{"formula": "ordered Si0.875Sn0.125Te2", "sg": "P42/n", "xc": "ML-r2SCAN and r2SCAN+rVV10", "electronic permittivity": 8.4}
{"formula": "Sb2P5O16", "sg": "Pc", "case": "(010) surface", "xc": "ML-r2SCAN", "surface energy [J/m2]": 0.49}
{"formula": "Sr2MgZr3O9", "sg": "P4/mmm", "xc": "ML-r2SCAN+rVV10, averaged at 300 K", "mean hole mass [mₑ]": 2.03}
{"formula": "NaYHfTe4", "sg": "P2/m", "xc": "ML-r2SCAN", "mean electron effective mass [m_e]": 0.47}
{"formula": "CaGaTaO5", "sg": "C2/c", "xc": "ML-r2SCAN", "mean electron effective mass [m_e]": 0.89}
{"formula": "TaV2Ge2C2", "sg": "P-3m1", "xc": "ML-r2SCAN", "shear modulus [GPa]": 96}
{"formula": "Y2S2Te", "sg": "P21/m", "xc": "ML-r2SCAN+D4", "formation energy [eV/atom]": -2.19}
{"formula": "Be3CdO4", "sg": "P-43m", "case": "Cd vacancy, in the growth that favours it most", "xc": "ML-r2SCAN+rVV10 with HSE06 band edges", "remark": "further charges may be stable", "formation energy with Fermi level in mid gap [eV]": 1.76}
{"formula": "Tb3In5S12", "sg": "P21/m", "xc": "ML-r2SCAN", "static dielectric constant": 20.1}
{"formula": "amorphous Al65Mg20Ti8Si7 oxide", "xc": "ML-HSE06", "remark": "a learned potential made the glass", "predicted gap with tail states [eV]": 4.62}
{"formula": "LaSc0.75In0.25O3/PbSn0.5Ti0.5O3 on Sr0.5Pb0.5ZrO3(001)", "xc": "an ML model of a dielectric-dependent hybrid + spin-orbit coupling", "remark": "this method failed a lab check", "hole barrier from the first layer into the second [eV]": -0.79}
{"formula": "Cs3PdF3", "sg": "C2/m", "xc": "ML-HSE06", "predicted band gap [eV]": 2.28}